Neural-network predictions for real and hypothetical materials (not calculations):

Formula & Functional & Remark & Valence offset (film less substrate) [eV] \\
\hline
trigonal CaCd2P2 (0001) deposited on rhombohedral Ga2O3 (0001) & ML-r²SCAN+rVV10 with HSE06 band edges & - & 2.67 \\
orthorhombic LaInO3 (001) deposited on rhombohedral RbTmO2 (10-14) & ML-r²SCAN+rVV10 with HSE06 band edges & 4f levels left out & -0.14 \\
cubic BAs (110) deposited on orthorhombic Sr2Nb2O7 (010) & ML-r²SCAN+rVV10 with HSE06 band edges & - & 3.21 \\
R3m MoS2(0001) on Fd-3m Si(100), fit 3 & ML-r²SCAN+rVV10 with HSE06 band edges & - & -0.11 \\
Pm-3m BaSnO3(100) on P42/nmc HgI2(001) & ML-r²SCAN+rVV10 with HSE06 band edges & - & -0.15 \\
rhombohedral KLaO2 (0001) deposited on RhSe (0001) [R3m] & ML-r²SCAN+rVV10 with HSE06 band edges & - & 0.03 \\
I-42d AgInSe2(103) on Pnna GeAsSe(001) & ML-r²SCAN+rVV10 with HSE06 band edges & - & 0.43 \\
cubic CdS (110) deposited on rhombohedral RbHoSe2 (10-14) & ML-r²SCAN+rVV10 with HSE06 band edges & 4f levels left out & -0.61 \\
P-421m BaTe3(101) on F-43m GaN(110) & ML-r²SCAN+rVV10 with HSE06 band edges & - & 1.08 \\
Fm-3m Na2Se(111) on R-3 CaSnO3(0001) & ML-r²SCAN+rVV10 with HSE06 band edges & - & 2.01 \\
Fm-3m CaS(100) on Fm-3m BaF2(111) & ML-r²SCAN+rVV10 with HSE06 band edges & - & 4.52 \\
tetragonal Cu2ZnSiTe4 (001) deposited on trigonal La2O3 (0001) & ML-r²SCAN+rVV10 with HSE06 band edges & - & 2.29 \\
rhombohedral BaTiO3 (11-20) deposited on orthorhombic CaBr2 (010) & ML-r²SCAN+rVV10 with HSE06 band edges & - & -0.66 \\
rhombohedral Y6WO12 (11-20) deposited on cubic PtP2 (110), fit 2 & ML-r²SCAN+rVV10 with HSE06 band edges & - & -1.68 \\
cubic Cu3VS4 (110) deposited on cubic CdF2 (111) & ML-r²SCAN+rVV10 with HSE06 band edges & - & 4.23 \\
orthorhombic SrGd2O4 (001) deposited on monoclinic Cu2GeSe3 (010), fit 2 & ML-r²SCAN+rVV10 with HSE06 band edges & 4f levels left out & -2.26 \\